SrThP₂ (space group R3̄m), Sr interstitial (Srᵢ), in the growth limit that most favours this defect by ML-r²SCAN with HSE06 band edges (remark: further charges may be stable) -> defect formation energy with EF halfway between the VBM and CBM 1.56 eV
chromium antimony trisulfide (space group P2/m), Sr substitutional on Cr (Sr_Cr), in the growth limit that most favours this defect by ML-r²SCAN+rVV10 with HSE06 band edges (remark: further charges may be stable) -> defect formation energy with EF halfway between the VBM and CBM 1.89 eV
NbTeCl3 (space group P2/c), Cl vacancy, in the growth that favours it most by ML-r²SCAN+rVV10 with HSE06 band edges (remark: further charges may be stable) -> defect formation energy with EF halfway between the VBM and CBM 1.26 eV
Na2LiAgSe2 (space group Ibam), Na vacancy, in the growth that favours it most by ML-r²SCAN+rVV10 with HSE06 band edges (remark: further charges may be stable) -> defect formation energy with EF halfway between the VBM and CBM 0.11 eV
indium sesquitelluride (space group Cc), In-on-Te antisite (In_Te), in the growth limit that most favours this defect by ML-r²SCAN+rVV10 with HSE06 band edges (remark: further charges may be stable) -> defect formation energy with EF halfway between the VBM and CBM 1.54 eV
ordered Rb₀.₅Na₀.₅Mg₂GaTe₄ (space group C2/c), Li substitutional on Mg (Li_Mg), in the growth limit that most favours this defect by ML-r²SCAN+rVV10 with HSE06 band edges (remark: further charges may be stable) -> defect formation energy with EF halfway between the VBM and CBM 0.16 eV
PtS (space group P42/m), interstitial Pt, in the growth that favours it most by ML-r²SCAN with HSE06 band edges (remark: further charges may be stable) -> defect formation energy with EF halfway between the VBM and CBM 2.77 eV
C11H12N4O3S (space group P-1), O vacancy, in the growth that favours it most by ML-r²SCAN with HSE06 band edges (remark: further charges may be stable) -> defect formation energy with EF halfway between the VBM and CBM 0.27 eV
PtIn₆Ge₂O₉ (space group Fm3̄m), Cl substitutional on O (Cl_O), in the growth limit that most favours this defect by ML-r²SCAN with HSE06 band edges (remark: further charges may be stable) -> defect formation energy with EF halfway between the VBM and CBM 1.00 eV
ScB₃S₆ (space group P6₃/m), Cd substitutional on B (Cd_B) by an ML model of the study of a defect (r²SCAN+rVV10, against HSE06's band edges, with one trapped carrier's self-interaction removed) (remark: further charges may be stable) -> E_f(defect) at EF = (EV + EC)/2 for the most favorable chemical potentials 1.87 eV
In₄GeS₄ (space group Pa3̄), Mg interstitial defect (Mgᵢ) by an ML model of the study of a defect (r²SCAN, against HSE06's band edges) (remark: further charges may be stable) -> E_f(defect) at EF = (EV + EC)/2 for the most favorable chemical potentials 0.09 eV
LaScS3 (space group Pnma), In on Sc's site by an ML model of the study of a defect (r²SCAN, against HSE06's band edges) (remark: further charges may be stable) -> E_f(defect) at EF = (EV + EC)/2 for the most favorable chemical potentials 0.22 eV